Surrogate-model predictions

Formula  Symmetry  System  Method  Remark  Result
zinc-blende ZnS  F-43m  interstitial F next to interstitial vanadium (V, which isn't a vacancy)  ML-HSE06 hybrid DFT  shallow levels aren't counted  transition level above valence band (0/-1) 3.31 eV
h-boron nitride  P6_3/mmc  As-Sr pair (As_{B}–Sr_{B})  ML-predicted HSE06 hybrid DFT  shallow levels aren't counted  transition level above valence band (0/-1) 3.55 eV
bixbyite In2O3  Ia-3  As on In's site next to a vacancy of O  surrogate HSE06 hybrid DFT  shallow levels aren't counted  transition level above valence band (+2/0) 2.54 eV
aluminum nitride (AlN)  -  Hf-Mn pair (Hf_{Al}–Mn_{i})  surrogate HSE06 hybrid DFT  shallow levels aren't counted  transition level above valence band (+1/0) 4.48 eV
silicon (Si)  -  Sb-Co pair (Sb_{Si}–Co_{i})  estimated HSE06 hybrid DFT  shallow levels aren't counted  transition level above valence band (+2/+1) 0.74 eV
gallium(III) nitride (GaN)  -  C-O pair (C_{N}–O_{i})  estimated HSE06 hybrid DFT  shallow levels aren't counted  transition level above valence band (+3/+1) 0.46 eV
hafnium orthosilicate (HfSiO4)  I4_1/amd  C-Mg pair (C_{O}–Mg_{Si})  ML-HSE06 hybrid DFT  shallow levels aren't counted  transition level above valence band (+2/+1) 3.08 eV
4H-silicon carbide  P6_3mc  B-I pair (B_{C}–I_{Si})  ML-predicted HSE06 hybrid DFT  shallow levels aren't counted  transition level above valence band (0/-1) 2.98 eV
cadmium telluride (CdTe)  -  Na-N pair (Na_{Cd}–N_{i})  surrogate HSE06 hybrid DFT  shallow levels aren't counted  transition level above valence band (+1/0) 0.29 eV
ordered Hf0.5Zr0.5O2  Pc  Li-Ta pair (Li_{Hf}–Ta_{Zr}), an ordered alloy  ML-estimated HSE06 hybrid DFT  shallow levels aren't counted  transition level above valence band (+1/0) 1.04 eV
A-lanthanum(III) oxide  -  Al-Na pair (Al_{La}–Na_{i})  estimated HSE06 hybrid DFT  shallow levels aren't counted  transition level above valence band (0/-1) 5.05 eV
cubic Y2O3  Ia-3  P on Y's site next to interstitial vanadium (V, which isn't a vacancy)  ML-predicted HSE06 hybrid DFT  shallow levels aren't counted  transition level above valence band (+1/0) 4.07 eV